Please note that all values here are machine-learned estimates of the indicated method's results, not actual calculations or measurements. Some random noise has been added.

For the binding energy for neutral defects (energy released on pairing) of a complex of O-site Cl and the Ag interstitial in zircon-type ZrSiO4, estimated HSE06 yields about -0.3 eV.
For a complex of a substitutional titanium atom and a substitutional nitrogen atom (Ti_Si–N_Si) in diamond cubic elemental silicon, the binding energy for neutral pair from neutral constituents (energy released on pairing) expected from estimated HSE06 is 2.68 eV.
Method: estimated HSE06; property: binding energy of the complex (neutral pair from neutral constituents, energy cost of separating the pair); structure: an interstitial Li atom adjacent to an interstitial N atom in Si; value: 1.3 eV.
As for an interstitial C atom bound to a vacancy whose nearest neighbours include three B in diamond cubic Si, the attachment energy (one extra neutral interstitial joining a neutral cluster, positive if bound) with estimated HSE06 comes out at 3.4 eV.
Estimated r2SCAN+rVV10 puts the interfacial work of separation (both surfaces relaxed, impurity retained by the one that binds it more strongly) for VN(110) (rock salt type) coated with Au(001), with N at a coverage of 0.33 ML at the boundary (remark: this method has passed no lab check, and failed one on pairs that react) at 1.6 J/m2.
If you need the pairing energy for neutral pair from neutral constituents (energy released on pairing) for interstitial Ru next to interstitial Ta in zinc-blende CdTe (F-43m), estimated HSE06 gives 3.5 eV.
In the case of a dopant-vacancy complex of composition ZnV in Ge after capturing interstitial Ti, the interstitial binding energy (relative to the existing neutral cluster and a distant neutral interstitial, positive if bound) from estimated HSE06 is about 2.78 eV.
The table lists the estimated HSE06 complex binding energy for neutral defects (isolated defects minus complex) for a substitutional gold impurity at the silicon site paired with an interstitial iron atom (Au_Si–Fe_i) in zircon-type hafnium orthosilicate as about 6.1 eV.
At the estimated r2SCAN+rVV10 level, the relaxed interfacial work of separation for In(101) on HfC(110) (rock salt type) with 0.59 ML of C between them (remark: this method has passed no lab check, and failed one on pairs that react) is 1.14 J/m2.
